Surrogate-model predictions for real and hypothetical materials.

monolayer MoS2 with a ZrO1.22N0.52 overlayer; ML-r2SCAN with hybrid band edges (remark: a learned potential made the glass; this method failed a lab check); electron barrier: 1.47 eV